Estimates from a network trained on simulations for known or invented materials (not first-principles results)

Sr3BiRhO6 (strontium bismuth rhodium oxide) (space group R-3c, rhombohedral), temperature: 300
functional: ML-r2SCAN meta-GGA
average lattice thermal conductivity κ_L at 300 K without isotope scattering (Boltzmann transport equation, r2SCAN): 3.3 W/(m K)

LiHg2InTe4 (lithium mercury indium telluride) (space group I-4, tetragonal), temperature: 300
functional: ML-r2SCAN meta-GGA
average lattice thermal conductivity κ_L at 300 K without isotope scattering (Boltzmann transport equation, r2SCAN): 0.76 W/(m K)

cadmium pyrovanadate (space group Fd-3m, cubic)
functional: ML-r2SCAN meta-GGA
average lattice thermal conductivity κ_L at 300 K without isotope scattering (Boltzmann transport equation, r2SCAN): 1.87 W/(m K)

Ca3AsP (space group Pnma), temperature: 300
functional: ML-r2SCAN meta-GGA
average lattice thermal conductivity κ_L at 300 K without isotope scattering (Boltzmann transport equation, r2SCAN): 1.69 W/(m K)

RbNaLa2Se4 (rubidium sodium lanthanum selenide) (space group I41/amd, tetragonal), at 300 K
functional: ML-r2SCAN+rVV10
κ_L (isotopically pure): 2.20 W/(m K)

Na2Ni3S4 (sodium nickel sulfide) (space group Fmmm, orthorhombic), at 300 K
functional: ML-r2SCAN meta-GGA
κ_L (isotopically pure): 2.32 W/(m K)

RuPSe (space group P21/c), temperature: 300
functional: ML-r2SCAN+rVV10
average lattice thermal conductivity κ_L at 300 K without isotope scattering (Boltzmann transport equation, r2SCAN): 32.3 W/(m K)

Sr2YO4 (strontium yttrium oxide) (space group P21/c, monoclinic), at 300 K
functional: ML-r2SCAN+U
κ_L (isotopically pure): 2.43 W/(m K)

KBa2GaSb2 (potassium barium gallium antimonide) (space group R32, rhombohedral), temperature: 300
functional: ML-r2SCAN+rVV10
average lattice thermal conductivity κ_L at 300 K without isotope scattering (Boltzmann transport equation, r2SCAN): 0.93 W/(m K)

Tl2Si4O9 (space group P63/m, hexagonal), at 300 K
functional: ML-r2SCAN meta-GGA
κ_L (isotopically pure): 3.3 W/(m K)

TaK2CsPo4 (space group I-42m, tetragonal)
functional: ML-r2SCAN+rVV10
average lattice thermal conductivity κ_L at 300 K without isotope scattering (Boltzmann transport equation, r2SCAN): 0.317 W/(m K)

PbSn15S32 (space group R-3m)
functional: ML-r2SCAN+rVV10
average lattice thermal conductivity κ_L at 300 K without isotope scattering (Boltzmann transport equation, r2SCAN): 5.5 W/(m K)

Ag2TlSbS4 (space group P3121, trigonal), temperature: 300
functional: ML-r2SCAN meta-GGA
average lattice thermal conductivity κ_L at 300 K without isotope scattering (Boltzmann transport equation, r2SCAN): 0.314 W/(m K)

Mn5HfO12 (manganese hafnium oxide) (space group C2/m, monoclinic), at 300 K
functional: ML-r2SCAN+U+rVV10
κ_L (isotopically pure): 43 W/(m K)

Sn2Cd4BeGe2P10 (space group I-4, tetragonal)
functional: ML-r2SCAN+rVV10
average lattice thermal conductivity κ_L at 300 K without isotope scattering (Boltzmann transport equation, r2SCAN): 9.3 W/(m K)

CrTiNa3K2Cl12 (space group Fm-3m, cubic), at 300 K
functional: ML-r2SCAN+U+rVV10
κ_L (isotopically pure): 0.60 W/(m K)

AgBTeS (space group I212121, orthorhombic)
functional: ML-r2SCAN meta-GGA
average lattice thermal conductivity κ_L at 300 K without isotope scattering (Boltzmann transport equation, r2SCAN): 0.91 W/(m K)

Ca6As3P9N16O12 (space group P212121, orthorhombic), temperature: 300
functional: ML-r2SCAN meta-GGA
average lattice thermal conductivity κ_L at 300 K without isotope scattering (Boltzmann transport equation, r2SCAN): 1.28 W/(m K)

SrLaBiNiO6 (space group P1), at 300 K
functional: ML-r2SCAN+U
κ_L (isotopically pure): 3.22 W/(m K)

TlScB2O6 (space group R-3, rhombohedral)
functional: ML-r2SCAN meta-GGA
average lattice thermal conductivity κ_L at 300 K without isotope scattering (Boltzmann transport equation, r2SCAN): 8.5 W/(m K)

double perovskite TiCoLa2O6, at 300 K
functional: ML-r2SCAN+U
κ_L (isotopically pure): 4.0 W/(m K)

K3Ca2BiO6 (potassium calcium bismuth oxide) (space group C2/m, monoclinic), temperature: 300
functional: ML-r2SCAN meta-GGA
average lattice thermal conductivity κ_L at 300 K without isotope scattering (Boltzmann transport equation, r2SCAN): 4.7 W/(m K)

NdErGa2O6 (space group I4/mmm), at 300 K
functional: ML-r2SCAN meta-GGA
κ_L (isotopically pure): 4.1 W/(m K)

BaCd4S5 (barium cadmium sulfide) (space group R3m, rhombohedral), at 300 K
functional: ML-r2SCAN+rVV10
κ_L (isotopically pure): 2.98 W/(m K)

arsenic telluride (space group P21/c, monoclinic), temperature: 300
functional: ML-r2SCAN meta-GGA
average lattice thermal conductivity κ_L at 300 K without isotope scattering (Boltzmann transport equation, r2SCAN): 1.24 W/(m K)

sodium aurate (space group I-43d, cubic), at 300 K
functional: ML-r2SCAN meta-GGA
κ_L (isotopically pure): 6.6 W/(m K)

LaLuV2O6 (lanthanum lutetium vanadium oxide) (space group F-43c, cubic), at 300 K
functional: ML-r2SCAN+U
κ_L (isotopically pure): 3.3 W/(m K)

Sn2Ge2BiTe4P (space group P-1, triclinic), temperature: 300
functional: ML-r2SCAN meta-GGA
average lattice thermal conductivity κ_L at 300 K without isotope scattering (Boltzmann transport equation, r2SCAN): 1.12 W/(m K)

NbLaNaKO5 (space group P4/nmm, tetragonal)
functional: ML-r2SCAN+rVV10
average lattice thermal conductivity κ_L at 300 K without isotope scattering (Boltzmann transport equation, r2SCAN): 2.78 W/(m K)

Ag3CsSeS (space group P3m1, trigonal), at 300 K
functional: ML-r2SCAN+rVV10
κ_L (isotopically pure): 0.51 W/(m K)

Hg3Zn2MgLi6P6 (space group Pnma, orthorhombic), at 300 K
functional: ML-r2SCAN meta-GGA
κ_L (isotopically pure): 0.99 W/(m K)

ZnInAsTe (space group Amm2), at 300 K
functional: ML-r2SCAN+rVV10
κ_L (isotopically pure): 9.8 W/(m K)